Machine-learning estimates, not calculations

## baddeleyite-type hafnia, Ni_Hf-V_Hf associate
estimated hybrid DFT (HSE06) results
E_b (Ni_Hf^{2-} + V_Hf^{4-} ⇌ (Ni_Hf-V_Hf)^{6-}, isolated defects minus complex): -1.05 eV

## monoclinic ordered Hf0.5Zr0.5O2 (#7), Mg_Hf-H_i associate, ordered alloy phase
ML-predicted hybrid DFT (HSE06) results
E_b (Mg_Hf^{0} + H_i^{+} ⇌ (Mg_Hf-H_i)^{+}, isolated defects minus complex): 0.65 eV

## aluminum arsenide (AlAs), Cl_As-Te_As associate
estimated hybrid DFT (HSE06) results
E_b (neutral defects, isolated defects minus complex): 0.35 eV

## hexagonal lanthana, Be_La-F_O associate
ML-estimated hybrid DFT (HSE06) results
remark: shallow levels aren't counted
(0/2−) charge transition level below the CBM: 0.41 eV

## zinc(II) selenide (ZnSe), Br_Se-In_Zn associate
ML-predicted hybrid DFT (HSE06) results
E_b (Br_Se^{+} + In_Zn^{+} + 2 e⁻ ⇌ (Br_Se-In_Zn)^{0}, isolated defects minus complex): -0.04 eV

## C (Fd-3m), S on C's site next to interstitial Co
ML-hybrid DFT (HSE06) results
E_b (S_C^{0} + Co_i^{+} ⇌ (S_C-Co_i)^{+}, isolated defects minus complex): 1.37 eV

## CuAu-I ordered InGaAs2 (P-4m2), Cd on In's site next to In on As's site, an ordered alloy
ML-hybrid DFT (HSE06) results
remark: shallow levels aren't counted
(+/0) charge transition level above the VBM: 0.06 eV

## beta-Ga2O3 (C2/m), Fe on Ga's site next to Hf on Ga's site
ML-predicted hybrid DFT (HSE06) results
E_b (Fermi energy at mid-gap, isolated defects minus complex): 0.06 eV

## h-BN (P63/mmc), Cu on B's site next to S on N's site
estimated hybrid DFT (HSE06) results
E_b (Cu_B^{2-} + S_N^{+} ⇌ (Cu_B-S_N)^{-}, isolated defects minus complex): 3.21 eV

## silicon (Si), Cr_i-H_i associate
ML-predicted hybrid DFT (HSE06) results
E_b (Fermi energy at mid-gap, isolated defects minus complex): 1.16 eV

## zircon-type ZrSiO4, vacancy-mediated tellurium diffusion on the oxygen sublattice, neutral charge state
ML-predicted DFT (r2SCAN) results
migration barrier: 4.21 eV

## beta-silicon nitride, C_N-Zr_Si associate
ML-estimated hybrid DFT (HSE06) results
remark: shallow levels aren't counted
(0/−) charge transition level above the VBM: 1.87 eV

## α-quartz silicon dioxide (#154), P_O-S_O associate
ML-estimated hybrid DFT (HSE06) results
remark: shallow levels aren't counted
(0/−) charge transition level above the VBM: 4.18 eV

## molybdenite (molybdenum disulphide) (#194), Ag_Mo-Se_S associate
ML-hybrid DFT (HSE06) results
E_b (Fermi energy at mid-gap, isolated defects minus complex): 0.11 eV

## sapphire (aluminum oxide), Si_Al-Fe_i associate
ML-hybrid DFT (HSE06) results
remark: shallow levels aren't counted
(3+/2+) charge transition level above the VBM: 2.71 eV

## monoclinic ZrO2 (P21/c), Ti on Zr's site next to interstitial Zr
ML-hybrid DFT (HSE06) results
E_b (neutral defects, isolated defects minus complex): 2.07 eV